# Machine-learning estimates for materials that may not exist

Task: estimate the ML-r²SCAN+rVV10 and r²SCAN result for trigonal K2Ge3P2S9 (space group P-3m1).
Answer: hole Fröhlich parameter α_h 2.74